ML estimates for materials that may not exist (not calculations):

compound & theory & remark & energy of formation [eV atom⁻¹] \\
\hline
a-(Al$_{2}$O$_{3}$)$_{0.57}$(Sc$_{2}$O$_{3}$)$_{0.43}$ & ML-DFT-r2SCAN & a learned potential made the glass & -3.34 \\
a-(SiO$_{2}$)$_{0.592}$(Al$_{2}$O$_{3}$)$_{0.211}$(La$_{2}$O$_{3}$)$_{0.197}$ & ML-DFT-r2SCAN & a learned potential made the glass & -3.24 \\
amorphous Zn12Si11Te37Se40 & ML-r2SCAN+D3 & a learned potential made the glass & -0.20 \\
a-Ge$_{22}$Sb$_{12}$Se$_{35}$S$_{31}$ (at.%) & ML-r2SCAN+D3 & a learned potential made the glass & -0.21 \\
amorphous Si38Y33Al29 oxide & ML-DFT-r2SCAN & a learned potential made the glass & -3.29 \\
a-(La$_{2}$O$_{3}$)$_{0.316}$(SiO$_{2}$)$_{0.566}$(TiO$_{2}$)$_{0.118}$ & ML-DFT-r2SCAN & a learned potential made the glass & -3.38 \\
amorphous Mg53Sb47 oxynitride with 23% N & ML-DFT-r2SCAN & a learned potential made the glass & -1.85 \\
a-Ge$_{9}$Sb$_{19}$Se$_{72}$ (at.%) & ML-r2SCAN+D3 & a learned potential made the glass & -0.11 \\